formula	space group	system	method	remark	result
tetragonal BaTiO3(110)/tetragonal PbO(001) interface	-	-	ML-r²SCAN+rVV10	this method failed a lab check	work of interfacial separation 0.4 J m-2
Al2BrH4N5	P6_3, No. 173	-	ML-r²SCAN+rVV10	-	enthalpy of formation -0.7 eV per atom
O2SnTm	P3, No. 143	-	ML-r2SCAN	-	enthalpy of formation -2.7 eV per atom
bcc antimony	-	dilute Al dopant	ML-r2SCAN	-	dissolution energy from the elemental solute -0.1 eV
Ag6Co3Cu9Mn2Pd8	Pm, No. 6	-	ML-r2SCAN	-	bulk elastic modulus 148 GPa
Li6TeH8Pd3	I4/mmm	(001) surface	ML-r2SCAN	-	E_surf 0.3 J m-2
O6SnTe2	P2_1/c, No. 14	-	ML-r2SCAN	-	static dielectric constant ε_0 10
(001) Ag2S4SiSr surface	I222, No. 23	from the bulk band edges	ML-r2SCAN	-	ionization potential 4.7 eV
amorphous Si36Ga24Zn22Co18 oxide	-	-	ML-r²SCAN+rVV10	a learned potential made the glass	density (d) 3.9 g/cm^3
film of ZrPt3 on H-terminated diamond(111)	-	-	ML-r²SCAN with HSE06 band edges	this method failed a lab check	n-type Schottky barrier height 4.6 eV
PuVB2	Pnma	-	ML-r2SCAN	-	predicted E_gap 0.0 eV
CoNi4PtY12	Immm, No. 71	-	ML-r2SCAN	-	enthalpy of formation -0.3 eV per atom
γ-manganese tetraphosphide	-	-	ML-r2SCAN	-	modulus of elasticity in shear 127 GPa
(111) NbRh surface	Pmma, No. 51	-	ML-r2SCAN	-	work function φ 4.3 eV
AsFr4P3Ti2	Immm, No. 71	Pd_As defect, at the defect's most favorable μ limit	ML-r²SCAN+rVV10 with HSE06 band edges	further charges may be stable	defect formation enthalpy with the Fermi energy at midgap 1.3 eV
Br6Cs4Sr	R-3c, No. 167	-	ML-r²SCAN+rVV10	-	electron band mass 0.4 m0
interface of AlGaAs (25% Al) with In0.5Al0.3125Ga0.1875P grown on InAs(001)	-	-	ML-HSE06 with spin–orbit coupling	this method failed a lab check	conduction band step from the first layer to the second layer 0.3 eV
AsBeMgN3	P-42_1m, No. 113	-	ML-HSEsol	-	enthalpy of formation -0.6 eV per atom
interface between Si0.6In0.4O1.8 and InAs	-	-	ML-r²SCAN with hybrid band edges	a learned potential made the glass; this method failed a lab check	conduction band step from the semiconductor to the insulator 2.3 eV
interface of Ca0.5Pb0.5Zr0.75Hf0.25O3 with Sr0.5Pb0.5Zr0.25Sn0.75O3 grown on Ba0.5Pb0.5TiO3(001)	-	-	an ML model of a dielectric-dependent hybrid with spin–orbit coupling	this method failed a lab check	conduction band step from the first layer to the second layer -0.6 eV
Li2NbO3	Immm, No. 71	-	ML-r²SCAN, from the Fermi surface	-	mean intraband plasma frequency 4.0 eV
Zr31.9Y4.8O48.1N15.2 glass	-	-	ML-r²SCAN+rVV10	a learned potential made the glass	formation energy per atom -3.2 eV per atom
Pnma Ni2Si(001) on Pnma YAlO3(100)	-	-	ML-r²SCAN+rVV10 with HSE06 band edges	this method failed a lab check	n-type Schottky barrier height 3.0 eV
2L-YSbS4	-	-	ML-r²SCAN+rVV10	this method failed a lab check	interlayer separation energy 0.25 J m-2